Task: estimate the ML-HSE06 hybrid DFT result for CaSb2O6 (P63/mcm).
Answer: predicted electronic band gap Eg with SOC included 4.79 eV